Surrogate-model predictions

Task: estimate the estimated r2SCAN+rVV10 result for Pm-3m PdCu3(100) on C2/m Ta2Te3(20-1).
Answer: separation work 1.36 J/m^2